| Compound | Space group | Functional | Remark | Result |
|---|---|---|---|---|
| GaMg₅In₆ | Immm | ML-r2SCAN | - | total density of states (TDOS) at E_F 0.357 per eV per atom |
| Pm-3m PdCu3(111) on I41/a SrZnF4(101) | - | ML-r2SCAN+rVV10 with HSE06 band edges | this method failed a lab check | Schottky barrier height for holes 4.67 eV |
| CdAu₂F₈ | P1̄ | ML-r2SCAN+rVV10 | - | Poisson ratio (ν) 0.307 |
| La5Co | P4/mmm | ML-r2SCAN | - | total density of states (TDOS) at E_F 1.01 per eV per atom |
| La₄Rh₉Pd₅ | R3̄m | ML-r2SCAN | - | ε_2^inter(1 eV) 50.5 |
| Cs2Rb3Na2Fr8V5O20 | I-42m | ML-r2SCAN+rVV10 | - | cohesive energy of the solid 4.70 eV per atom |
| Ca₂Ni₄ZnSi₃ | P4̄m2 | ML-r2SCAN | - | longitudinal acoustic velocity 5.78 km/s |
| Ag₃Au₄La | I4/mmm | ML-r2SCAN | - | interband ε_2 averaged over 800–2500 nm 43.0 |
| MgSnBr₆ | P3̄1m | ML-r2SCAN+rVV10 | - | ab-plane hole mass 3.00 m_e |
| Er₃Sb₂ | P4₂/mnm | ML-r2SCAN | - | single-crystal elastic constant C13 40 GPa |
| Hg₂CdTeO₆ | C2/c | ML-r2SCAN | - | Poisson ratio (ν) 0.368 |
| Li(110) in contact with TaN-terminated TaN(0001) (ε-TaN structure) | - | ML-r2SCAN+rVV10 | this method failed a lab check | equilibrium contact angle 0 degrees |